ML-r2SCAN meta-GGA gives MnOSeSr (#11) a largest local spin moment inside an integration sphere of 3.80 μB.
ML-r2SCAN+U predicts that Cr₂F₈Mn (#121) has a largest local spin moment inside an integration sphere of 4.04 μB.
ML-r2SCAN+U predicts that CaLaMo2O8 (I-4) has a largest local spin moment inside an integration sphere of 0.41 μB.
ML-r2SCAN+U gives Cu3Nb7O19 (C2) a largest local spin moment inside an integration sphere of 0.60 μB.
ML-r2SCAN meta-GGA predicts that BaIr₃RhSb₄Sc (#115) has a largest local spin moment inside an integration sphere of 0.40 μB.
ML-r2SCAN+U gives MgO₄V₂ (#8) a largest local spin moment inside an integration sphere of 1.53 μB.
ML-r2SCAN meta-GGA predicts that Zn3Co (P-1) has a largest local spin moment inside an integration sphere of 1.50 μB.
ML-r2SCAN meta-GGA predicts that B₄MgMn₄ (#86) has a largest local spin moment inside an integration sphere of 1.99 μB.
ML-r2SCAN meta-GGA predicts that CuPbTb (#186) (remark: 4f moments left out) has a largest local spin moment inside an integration sphere of 0.25 μB.
ML-r2SCAN meta-GGA predicts that Co₂Ir₃RhSb₄ (#115) has a largest local spin moment inside an integration sphere of 1.44 μB.
ML-r2SCAN meta-GGA gives Cd₃FeSc₁₀ (#33) a largest local spin moment inside an integration sphere of 1.84 μB.
ML-r2SCAN meta-GGA gives Sc3MnN7 (Cmcm) a largest local spin moment inside an integration sphere of 1.66 μB.
ML-r2SCAN meta-GGA gives FeIn₂S₂Se₂ (#5) a largest local spin moment inside an integration sphere of 3.31 μB.
ML-r2SCAN meta-GGA gives Cr2Fe2CoSiSnP (I-4m2) a largest local spin moment inside an integration sphere of 2.58 μB.
ML-r2SCAN meta-GGA gives Ir2Pt21Rh3W14 (P4/m) a largest local spin moment inside an integration sphere of 0.42 μB.
ML-r2SCAN meta-GGA gives AlCr₂ (#139) a largest local spin moment inside an integration sphere of 2.35 μB.